{"formula": "titanium zinc antimonide Ti₆ZnSb", "sg": "Pm3̄", "case": "(210) surface plane", "xc": "ML-DFT (PBEsol)", "workfunction [eV]": 3.9}
{"formula": "a-InTeSe (atomic ratio In:Te:Se = 13:76:11)", "xc": "ML-r²SCAN+rVV10", "remark": "a learned potential made the glass", "ΔE_f [eV/atom]": -0.1}
{"formula": "BaMgOs intermetallic", "sg": "P6̄2m", "case": "neutral vacant magnesium site, Mg-rich", "xc": "ML-DFT (r2SCAN)", "energy of formation [eV]": 1.1}
{"formula": "thallium lithium scandium telluride TlLiSc₂Te₄", "sg": "R3̄m", "xc": "ML-r²SCAN+rVV10", "incompressibility [GPa]": 39}